At the ML-r2SCAN+rVV10 level, a rhombohedral RbHoO2 (0001)/rhombohedral Bi2GeTe4 (0001) stack (remark: this method failed a lab check) shows an interface separation energy of 0.27 J/m2.
At the ML-r2SCAN meta-GGA level, a neutral O vacancy in BaSc6Ge7O24 (P21/m, No. 11) (O-rich) shows a defect formation enthalpy ΔHf of 3.30 eV.
At the ML-HSE06 + spin-orbit coupling level, the GaSb–MgSeTe (Te content 25%) heterointerface, coherently strained to (001)-oriented GaSb (remark: this method failed a lab check) shows a VBO (GaSb − MgSe0.75Te0.25) of 1.91 eV.
According to an ML model of a dielectric-dependent hybrid + spin-orbit coupling, the PbTiO3–Ba0.5Pb0.5TiO3 heterointerface, coherently strained to (001)-oriented SrTiO3 (remark: this method failed a lab check) has a CBO (Ba0.5Pb0.5TiO3 − PbTiO3) of -0.08 eV.